Machine-learning estimates, not calculations

| crystal | symmetry | system | theory | remark | result |
|---|---|---|---|---|---|
| wurtzite aluminum nitride | P63mc, no. 186 | I_N–Zr_Al center | ML-estimated HSE | shallow levels aren't counted | transition level above valence band (0/-1) 5.14 eV |
| 4H-silicon carbide | - | Ga_C–Sb_C center | ML-predicted HSE | shallow levels aren't counted | transition level above valence band (+1/0) 1.13 eV |
| α-alumina | R-3c, no. 167 | B_Al–Fe_Al center | ML-HSE | shallow levels aren't counted | transition level above valence band (0/-1) 4.18 eV |
| rutile (titanium dioxide) | - | Ag_Ti–Cu_i center | ML-estimated HSE | shallow levels aren't counted | transition level above valence band (+3/+2) 0.14 eV |